Estimates, from a fitted model

For each compound: ML-estimated α_L [10⁻⁶/K]; ML-estimated bulk modulus [gigapascals]
Ba3ZnV2S9 | 17.3 40
ZnRe2Bi2SeO14 | 13.6 45
AuLiO8Si3 | 11.5 48
La3InTeO9 | 9.9 140
VFeS4 | 13.7 52
Nd6Ti4GeO19 | 9.7 160
SbPd3 | 15.1 150
tetragonal nickel(II) hydride [P42/mnm, No. 136] | 15.1 140